Q: What does ML-r²SCAN+U give for rhombohedral CoCr2F12U (space group R3m)?
A: The electron effective mass is 9.9 m0.